Note: every value here is a machine-learned estimate of the named method's result; none was calculated or measured. Some random noise has been added.

Property: relaxed adhesion energy (work per area to split the interface, minimized over which surface keeps the impurity); system: Ba(110) in contact with TiN(110) (rock salt type) across an interface containing H at a dose of 8.9e14 cm^-2 (remark: this method has passed no lab check, and failed one on pairs that react); ML-estimated r2SCAN+rVV10 value: 2.39 J/m².
If you need the binding energy (positive if they attract) (between neutral defects) for Mn on Si's site next to interstitial F in diamond cubic Si (Fd-3m), ML-estimated DFT-HSE06 gives about 1.43 eV.
The ML-estimated DFT-HSE06 prediction for the pairing energy (positive means attraction) for neutral pair from neutral constituents of an iron interstitial defect adjacent to a palladium interstitial defect in GaSb is 1.04 eV.
The entry for Ru(0001) on Ta$_2$C(01$\bar{1}$2) (anti-CdI2 type) with an amount of Zr equivalent to 2/3 ML trapped beneath the film (remark: this method has passed no lab check, and failed one on pairs that react) records the ML-estimated r2SCAN+rVV10 relaxed interfacial work of separation as 4.54 J/m².
With exchange and correlation described by ML-estimated r2SCAN+rVV10, the relaxed film-substrate work of separation for Tl(0001) on TaSi$_2$(10$\bar{1}$1) (C40 type) with a sheet density of 1.3e15 Mg atoms per cm² between them (remark: this method has passed no lab check, and failed one on pairs that react) is 1.4 J/m².
The binding energy of the complex (neutral pair from neutral constituents, energy released on pairing) for a defect pair of a Cr-for-Si substitution and a Cr-for-Si substitution (CrSi–CrSi) in zincblende Si0.5Ge0.5 (F-43m, no. 216, an ordered alloy), according to ML-estimated DFT-HSE06, is 0.1 eV.
With ML-estimated DFT-r2SCAN, the relaxed interfacial work of separation for Ce(111) on ZrC(001) (rock salt type) with an amount of O equivalent to 1.25 ML trapped beneath the film (remark: not checked against measurements) is 1.17 J/m².
The complex binding energy for neutral pair from neutral constituents (> 0 is attractive) that ML-estimated DFT-HSE06 assigns to Ca on Si's site next to Pd on Si's site in diamond cubic Si (Fd-3m) is 2.1 eV.
